Surrogate-model predictions

Compound; Symmetry; System; Functional; Remark; Result
BN; F-43m; Mg on B's site next to a vacancy of N; surrogate HSE06; shallow levels aren't counted; transition level above valence band (+2/+1) 1.12 eV
monoclinic ZrO2; -; complex of interstitial copper and interstitial iron; estimated HSE06; -; binding energy, neutral complex from neutral partners 0.48 eV
MgO; Fm-3m; Pd migration by the interstitial mechanism, rock-salt, charge +1; estimated r2SCAN; -; migration barrier 0.51 eV
β-Si3N4; -; complex of Zn at a Si site and the N vacancy; surrogate HSE06; shallow levels aren't counted; transition level for +1/-1 relative to the VBM 1.25 eV
θ-Al2O3; C2/m; F on O's site next to interstitial vanadium (V, which isn't a vacancy); estimated hybrid DFT (HSE06); -; complex binding energy ((F_O–vanadiumᵢ)³⁺ formed from F_O¹⁺ + vanadiumᵢ²⁺, > 0 is attractive) -1.11 eV
alpha-GaN; -; vanadium interstitial defect complexed with a substitutional F impurity at the N site; surrogate HSE06 hybrid DFT; -; E_bind (energy released on pairing) for F_N^× + vanadium_i^× → (F_N–vanadium_i)^× 1.13 eV
wurtzite AlN; P63mc; 1NN complex of Zr occupying one Al site with the K_i defect; surrogate HSE06; shallow levels aren't counted; ε(0/-1) − E_V 5.42 eV
CaF2; Fm-3m; complex of a potassium atom occupying a calcium site and a lithium atom occupying a calcium site; estimated HSE06; -; charge-neutral pair binding energy 1.17 eV
anatase TiO2; -; nearest-neighbor pair of a K interstitial and a missing O atom; ML-HSE06; -; binding energy (positive if they attract) (Fermi level at the conduction band's bottom) -0.1 eV
HfZrO4; Pc; Be at an interstitial site adjacent to one Br atom in place of a host O atom, an ordered alloy; ML-HSE06; shallow levels aren't counted; thermodynamic charge transition level (-1/-3) from the valence band 5.31 eV
4H-SiC; -; Te_Si-Cu_i pair; surrogate HSE06; shallow levels aren't counted; 0/-1 ionization level above the VBM 2.89 eV
zinc-blende ZnS; -; barium at a zinc site next to a beryllium interstitial; ML-predicted HSE06; shallow levels aren't counted; position of the +2/0 level above the VBM 2.56 eV
α-quartz SiO2; -; arsenic on the silicon site next to lithium at a silicon site; surrogate HSE06; shallow levels aren't counted; ε(-2/-4) referenced to the valence band edge 6.85 eV
2H-MoS2; P63/mmc; nearest-neighbour configuration of C at an interstitial site and one Ge atom in place of a host Mo atom; ML-HSE06; -; association energy for Ge_Mo(-1) + C_i(+1) → Ge_Mo–C_i(0) 2.4 eV
beta-Ga2O3; -; complex of a Hf_Ga substitution and I substituting for O; ML-HSE06; shallow levels aren't counted; transition level above valence band (+3/+2) 0.37 eV
rutile SnO2; -; As on O's site next to Cl on O's site; ML-estimated HSE06; shallow levels aren't counted; transition level above valence band (+2/+1) 1.52 eV
α-SnO; P4/nmm; Ga_Sn-Ta_Sn complex; ML-estimated HSE06; -; binding energy (positive if they attract) (between neutral defects) 0.69 eV
ferroelectric orthorhombic HfO₂; -; Cu substituting for Hf paired with a vanadium interstitial; surrogate HSE06; shallow levels aren't counted; transition level below conduction band (+1/0) 3.87 eV
bixbyite In2O3; -; F-on-O substitution in the first coordination shell of an interstitial Fe atom; ML-HSE06; -; complex binding energy with E_F at the conduction band's bottom 0.14 eV
diamond-cubic Ge; -; substitutional Bi on the Ge site adjacent to one Cd atom in place of a host Ge atom; ML-HSE06; -; binding energy of the pair in charge state -1 0.77 eV
BeO; P63mc; Sc_Be bound to a nearest-neighbour Be vacancy in charge state -1, wurtzite; ML-r2SCAN; -; energy barrier for diffusion (excluding formation) 2.79 eV
cubic Sc2O3; Ia-3; C on the O sublattice next to one H atom in an interstitial position; ML-estimated HSE06; shallow levels aren't counted; +5/+3 charge-state transition energy above the VBM 2.18 eV
silicon; -; complex of a copper interstitial and interstitial nitrogen; ML-estimated HSE06; shallow levels aren't counted; +1/0 level relative to the VBM 0.14 eV
bixbyite Y2O3; -; first-neighbour pair formed by substitutional Cl on the O site and Ge substituting for Y; surrogate HSE06; -; binding energy evaluated at mid-gap 0.83 eV
GaP; -; C_P + V_P complex with charge 0, zinc-blende; ML-predicted r2SCAN; -; kinetic barrier to long-range diffusion 2.66 eV
zinc-blende ZnSe; -; Fe_i defect immediately neighbouring In at a site normally held by Zn; surrogate HSE06; -; neutral complex dissociation energy 0.09 eV
hexagonal La2O3; -; extra, interstitial Cl atom beside a P_La substitution; ML-predicted HSE06; shallow levels aren't counted; energy of the -3/-4 transition above the valence band top 5.12 eV
InGaZnO4; P2/m; Be_Zn substitutional defect and the Sr-on-Ga substitution on neighbouring sites, an ordered alloy; estimated HSE06; shallow levels aren't counted; transition level for +2/+1 relative to the VBM 0.05 eV
HfSiO4; I41/amd; nearest-neighbour pair of one Mn atom in an interstitial position and P on the Si sublattice; ML-estimated HSE06; -; association energy for P_Si(+1) + Mn_i(+3) → P_Si–Mn_i(+4) -1.12 eV
Nb; -; Mg_Nb bound to a nearest-neighbour Nb vacancy, bcc; ML-r2SCAN; -; hopping barrier for long-range diffusion 0.88 eV
rutile GeO2; -; Ga_O-Zn_Ge pair; ML-HSE06; -; energy lowering upon pairing, Ga_O(+5) + Zn_Ge(-2) → Ga_O–Zn_Ge(+3) 4.4 eV
wurtzite ZnO; -; interstitially diffusing Se in the +4 charge state; ML-predicted r2SCAN; -; migration barrier 1.3 eV